At the ML-r²SCAN level, La3Rh7Si4 [C2/m] shows an imaginary part of the interband dielectric function at 1.25 eV of 30.7. According to ML-r²SCAN, Pd9Bi2Ti [Cc] has an imaginary part of the interband dielectric function at 1.25 eV of 41.2. At the ML-r²SCAN level, HfPdAl2 [Cmcm] shows an imaginary part of the interband dielectric function at 1.25 eV of 29.1. According to ML-r²SCAN, LiCaMgCoGe2 [R-3m] has an imaginary part of the interband dielectric function at 1.25 eV of 18.7. At the ML-r²SCAN level, Ir2AgFe9 [P4/mmm] shows an imaginary part of the interband dielectric function at 1.25 eV of 34.5. According to ML-r²SCAN, Hf6RhBi2 [P-62m] has an imaginary part of the interband dielectric function at 1.25 eV of 28.4. At the ML-r²SCAN level, Ru4PdPt2 [R-3m] shows an imaginary part of the interband dielectric function at 1.25 eV of 64. According to ML-r²SCAN, La2PdGe3 [P6/mmm] has an imaginary part of the interband dielectric function at 1.25 eV of 19.6. At the ML-r²SCAN level, La2Cu2Zn15 [Immm] shows an imaginary part of the interband dielectric function at 1.25 eV of 35.3. According to ML-r²SCAN, Al16Ir15Rh5W4 [C222_1] has an imaginary part of the interband dielectric function at 1.25 eV of 25.3. At the ML-r²SCAN level, WRe2OsC2 [P3m1] shows an imaginary part of the interband dielectric function at 1.25 eV of 22.7. At the ML-r²SCAN level, Zr2Co2Ir [Immm] shows an imaginary part of the interband dielectric function at 1.25 eV of 36.6. According to ML-r²SCAN, LiLa5Se4 [I4/m] has an imaginary part of the interband dielectric function at 1.25 eV of 11.4. At the ML-r²SCAN level, Sr3La9Zn10Bi2 [I-4m2] shows an imaginary part of the interband dielectric function at 1.25 eV of 31.3. According to ML-r²SCAN, CdPt2Sn2 [Pmmn] has an imaginary part of the interband dielectric function at 1.25 eV of 26.5. At the ML-r²SCAN level, In3AsSe2 [Immm] shows an imaginary part of the interband dielectric function at 1.25 eV of 3.66. At the ML-r²SCAN level, W2Ru5PB2 [P4/mbm] shows an imaginary part of the interband dielectric function at 1.25 eV of 27.7. At the ML-r²SCAN level, SrNi11Zn [C2/m] shows an imaginary part of the interband dielectric function at 1.25 eV of 33.9. At the ML-r²SCAN level, Cu2VZn [P6_3/mmc] shows an imaginary part of the interband dielectric function at 1.25 eV of 32.7. At the ML-r²SCAN level, SmB2N2 [P4/mbm] shows an imaginary part of the interband dielectric function at 1.25 eV of 4.12. According to ML-r²SCAN, Ge3BiTe4Pd13Rh8S3 [P4mm] has an imaginary part of the interband dielectric function at 1.25 eV of 30.5. At the ML-r²SCAN level, Sc6Os7Mg16 [Fm-3m] shows an imaginary part of the interband dielectric function at 1.25 eV of 30.5. At the ML-r²SCAN level, NbCo2Hg [P4/mmm] shows an imaginary part of the interband dielectric function at 1.25 eV of 30.2. According to ML-r²SCAN, SrPdMn [P2_1/c] has an imaginary part of the interband dielectric function at 1.25 eV of 23.5.